Neural-network predictions for possibly hypothetical materials

Ba2CaBi2 (space group Pnma, orthorhombic) | ML-r²SCAN | κL (avg., isotopically pure, 300 K, r2SCAN-BTE) 0.5 W/(m·K)
SrAlCoPtP3 (space group P2_1/m, monoclinic) | ML-r²SCAN | predicted energy band gap 0.0 eV
Hf4CuSi4/AlN(000-1) contact | ML-r2SCAN with HSE06 band edges (remark: this method failed a lab check) | electron barrier height 2.3 eV
VFe3As2 (space group Pmc2_1, orthorhombic) | ML-r²SCAN | G-modulus 59 GPa
amorphous SiO2/HfO2 with an oxide layer of 50% La and 50% Sr | ML-r²SCAN (remark: a learned potential made the glass; this method failed a lab check; the HfO2 is largely crystalline) | Vth shift -0.96 V
SrInGe3 (space group I4mm, tetragonal) | ML-r²SCAN (remark: without LO-TO splitting) | highest phonon wavenumber at q = 0 (without LO–TO splitting) 216 cm-1
Sr2SiS4 (space group P21), temperature: 300 | ML-r2SCAN+rVV10 | κL (avg., isotopically pure, 300 K, r2SCAN-BTE) 0.8 W/(m·K)
1T-TaS2/ZrS3 monolayer contact | ML-r2SCAN+rVV10 with HSE06 band edges (remark: this method failed a lab check) | electron barrier height 0.6 eV
BaSrY2Ag2Te3Se3 (space group P3, trigonal), silver vacancy (V_Ag), at the chemical potential limit most favorable to the defect | ML-r2SCAN+rVV10 with HSE06 band edges (remark: further charges may be stable) | E_form (EF at midgap) -0.1 eV
In2O3-MgO-P2O5 glass (35.4 mol% In2O3 and 18.5 mol% P2O5, balance MgO) | ML-r2SCAN+rVV10 (remark: a learned potential made the glass) | energy of formation ΔEf -2.4 eV/atom
interface of InxAl1−xAs (x = 0.75) with In0.9375Ga0.0625P0.9375Sb0.0625 grown on GaAs(001) | ML-HSE06 with spin–orbit coupling (remark: this method failed a lab check) | valence band offset of In0.75Al0.25As with respect to In0.9375Ga0.0625P0.9375Sb0.0625 0.2 eV
amorphous Ge17As7S45Se31 | an ML model of a learned potential | density 3.1 g/cc
HfO2-Al2O3-ZrO2 glass (17.6 mol% Al2O3 and 14.1 mol% ZrO2, balance HfO2) | ML-r2SCAN with HSE06's shift (remark: a learned potential made the glass; this method failed a lab check) | predicted Tauc optical gap 5.5 eV
GeSiSe3 (space group C2/m, monoclinic) | ML-r²SCAN | mh 0.9 m_0
Gd3Si2S8Br (space group C2/c, monoclinic), (20-1) slab, from the bulk band edges | ML-HSE | ionization energy 7.3 eV
SiO2-HfO2-B2O3 glass (36.6 mol% HfO2 and 4.7 mol% B2O3, balance SiO2) | ML-r2SCAN+rVV10 (remark: a learned potential made the glass) | tensile modulus 74 GPa
KSrTaS4 (space group P2_1/m, monoclinic), tantalum-on-potassium antisite defect (Ta_K) | ML-r2SCAN+rVV10 with HSE06 band edges (remark: further charges may be stable) | (0/−) level relative to the valence band maximum 3.2 eV
BaCa4Se5 (space group R-3m, rhombohedral) | ML-r2SCAN and r2SCAN+rVV10 | low-frequency dielectric constant 11
Hf7TaC8 (space group Fm-3m, cubic), Ta_Hf + Hf_Ta antisite pair, charge: 0 | ML-r²SCAN | ΔE for site exchange of a nearby atom pair 0.1 eV
Ni4SnGe2BSe (space group P-6m2, hexagonal) | ML-r²SCAN | G-modulus 54 GPa
Sn3In (space group Fm-3m), (110) surface | an ML model of the study of adsorption in HSE06+D4 (starting from r2SCAN's structures) | adsorption energy ΔE_S calculated with HSE06+D4 -0.5 eV
In0.125Ga0.875As/Al0.125Ga0.875As0.75Sb0.25 on GaAs(001) | ML-HSE06 with spin–orbit coupling (remark: this method failed a lab check) | valence band offset of In0.125Ga0.875As with respect to Al0.125Ga0.875As0.75Sb0.25 -0.3 eV
CsCu2SbCl6 (space group C2) | ML-r2SCAN and r2SCAN+rVV10 | low-frequency dielectric constant 9
amorphous S94Hf6 oxide | ML-r2SCAN+rVV10 (remark: a learned potential made the glass) | tensile modulus 44 GPa
Na3H5P4O14 (space group C2/c), (010) surface, from the bulk band edges | ML-r²SCAN | ionization energy 7.8 eV
Sr3Rh2Sn2 (space group Immm, orthorhombic), (101) slab | ML-r²SCAN | E_vac − EF 2.6 eV
HgBe3Te4 (space group P-43m, cubic), beryllium diffusing interstitially, ion charge: 2, path: the easiest | ML-HSE06 on a learned potential's paths | diffusion barrier 0.6 eV
crystalline IrW gate on a-SiO2 | ML-r²SCAN (remark: a learned potential made the glass) | unrelaxed work of separation 1.4 J m⁻²
interface of β-Al0.25In0.5Ga1.25O3 with β-Ga2O3 grown on β-AlGaO3(−201) | an ML model of a dielectric-dependent hybrid with spin–orbit coupling (remark: this method failed a lab check) | conduction band offset of β-Ga2O3 with respect to β-Al0.25In0.5Ga1.25O3 0.1 eV
Zr3NbTa (space group Cmcm), (041) surface | ML-r²SCAN | surface energy σ 1.9 J m⁻²
cubic Yb(110)/tetragonal CdZnTe2(100) [zincblende (110)] interface | ML-r2SCAN+rVV10 with HSE06 band edges (remark: this method failed a lab check) | electron barrier height 0.4 eV
Ba4Ta2O9 (space group Im-3m, cubic) | ML-r²SCAN | electronic contribution to the dielectric constant from r2SCAN 3.9